{"compound": "SrPrAlO4", "space_group": "I4mm", "system": "(101) surface", "method": "ML-r2SCAN meta-GGA", "filled surface-state level above Ev [eV]": 0.238}